Q: What does ML-DFT-HSE06 give for orthorhombic YBiCr2O8 [No. 22]?
A: The estimated VBM–CBM gap is 1.65 eV.

Task: estimate the ML-DFT-r2SCAN result for the V_{P}[0] defect in orthorhombic Nb3P4 [No. 71] (at the P-rich extreme).
Answer: E_f 1.95 eV

Task: estimate the ML-r2SCAN+rVV10 result for amorphous As34Sb23Hf9S34 (remark: a learned potential made the glass).
Answer: energy of formation ΔE_f -0.27 eV atom⁻¹

Q: What does ML-DFT-r2SCAN give for amorphous Ca38Co45Zr17 (remark: a learned potential made the glass)?
A: The energy of formation ΔE_f is 0.12 eV atom⁻¹.

Task: estimate the ML-DFT-r2SCAN result for Ru3Ag/amorphous HfO2 (remark: a learned potential made the glass; this method failed a lab check).
Answer: effective metal work function 4.11 eV

Task: estimate the ML-r2SCAN+rVV10 result for (ZrO2)0.586(Sc2O3)0.149(SiO2)0.264 glass (remark: a learned potential made the glass).
Answer: modulus of elasticity in tension 120 GPa

Q: What does ML-DD-r2SCANH give for TbAgTeS [C2] (remark: 4f levels left out)?
A: The estimated VBM–CBM gap is 1.71 eV.

Q: What does ML-r2SCAN+rVV10 with HSE06 band edges give for MgS(100) on top of Bi2Sn2O7(110)?
A: The valence-band edge of MgS above that of Bi2Sn2O7 is 1.31 eV.

Q: What does ML-HSE06+D3 give for tetragonal NdCdAsO [No. 129] (remark: 4f levels left out)?
A: The estimated VBM–CBM gap is 1.80 eV.

Q: What does an ML model of a dielectric-dependent hybrid+SOC give for the β-Ga2O3–β-Al1.25In0.5Ga0.25O3 heterointerface on a (−201) β-Al0.75Ga1.25O3 substrate (remark: this method failed a lab check)?
A: The conduction-band edge of β-Al1.25In0.5Ga0.25O3 above that of β-Ga2O3 is 0.56 eV.

Q: What does ML-DFT-r2SCAN give for monoclinic TlNdMo2O8 [No. 6] (at 300 kelvin)?
A: The isotopically pure lattice thermal conductivity is 0.93 W/m-K.

Task: estimate the ML-DFT-r2SCAN result for the V_{Ni}[0] defect in cubic NiGa [No. 221] (at the Ni-rich extreme).
Answer: E_f 0.21 eV

Q: What does ML-r2SCAN+rVV10 give for As and La on each other's sites in La4As3P [P-43m] (charge: 0)?
A: The ΔE for site exchange of a nearby atom pair is 6.85 eV.

Q: What does ML-DFT-r2SCAN give for MgCo2RhC [P4/mmm]?
A: The K_0 is 179 GPa.

Task: estimate the ML model of a dielectric-dependent hybrid+SOC result for the KTa0.5Nb0.5O3–CaHfO3 heterointerface on a (001) LaInO3 substrate (remark: this method failed a lab check).
Answer: conduction-band edge of CaHfO3 above that of KTa0.5Nb0.5O3 2.98 eV

Q: What does ML-r2SCAN+rVV10 with HSE06 band edges give for monolayer ZrS3 on TiSe2 (remark: this method failed a lab check)?
A: The electron injection barrier is 0.77 eV.

Q: What does an ML model of a dielectric-dependent hybrid+SOC give for the β-AlGaO3–β-Al0.75Ga1.25O3 heterointerface on a (001) β-Al1.5In0.5O3 substrate (remark: this method failed a lab check)?
A: The conduction-band edge of β-Al0.75Ga1.25O3 above that of β-AlGaO3 is -0.27 eV.

Q: What does ML-r2SCAN with HSE06 band edges give for the Cl_{O} defect in beta-zinc oxalate (in the growth environment that most promotes this defect) (remark: further charges may be stable)?
A: The defect formation enthalpy with the Fermi energy at midgap is 2.25 eV.

Task: estimate the ML-DFT-r2SCAN result for trigonal ordered Rb0.5Na0.5PbAs [No. 156].
Answer: ion-clamped dielectric constant (r²SCAN) 11.1

Q: What does ML-DFT-r2SCAN give for hexagonal TiFe2GaC2 [No. 194]?
A: The plasma energy is 2.38 eV.

Q: What does ML-r2SCAN+rVV10 with HSE06 band edges give for CdO(100) covered by Ni3Sn4(100) (remark: this method failed a lab check)?
A: The electron injection barrier is -0.91 eV.

Task: estimate the ML model of the study of adsorption in HSE06 (starting from r2SCAN's structures) result for the (101) surface plane of tetragonal BaNiSnGe2 [No. 107].
Answer: E_ads of H2O (HSE06) -0.58 eV

Task: estimate the ML-r2SCAN with HSE06's shift result for Sr7Se70S23 glass (at.%) (remark: a learned potential made the glass; this method failed a lab check).
Answer: estimated Tauc optical gap 1.65 eV

Q: What does ML-r2SCAN+rVV10 give for orthorhombic Rb2BeHfS4 [No. 70]?
A: The effective hole mass is 1.51 m_0.